Estimates from a network trained on simulations for real and hypothetical materials (not first-principles results):

compound; space group; theory; electron density of states mass [m_e]
Ag2Br6Tc; R-3; ML-r2SCAN+rVV10; 4.1
Cd2HgTe3; Cmc21; ML-r2SCAN+rVV10; 0.057
Ca2MoNiO6; I4/m; ML-r2SCAN+U; 6.6
La2O4Pt; Pbca; ML-DFT (r2SCAN); 2.03
As4CCe4Mg3N3Sc; P-1; ML-DFT (r2SCAN); 10.6
Cu2KP2Rb3; Pm; ML-DFT (r2SCAN); 0.46
PRuS4; P-1; ML-r2SCAN+rVV10; 3.8
BaFeNbO5; C2/c; ML-DFT (r2SCAN); 4.2
CaNiO2; R-3m; ML-r2SCAN+U; 6.8
Al2HLiO4; Fmm2; ML-DFT (r2SCAN); 0.51
CoCs4O6Ti; C2/m; ML-r2SCAN+U; 15.7
Ag2Ba2S3; C2/m; ML-r2SCAN+rVV10; 0.36
MoNi2O12Sr4W; P1; ML-DFT (r2SCAN); 5.7
Bi4SiTe7; P-3m1; ML-r2SCAN+rVV10; 0.48
Cu2HfK2S4; C2/m; ML-DFT (r2SCAN); 0.86
barium magnesium orthosilicate (BaMgSiO4); P21/m; ML-DFT (r2SCAN); 0.46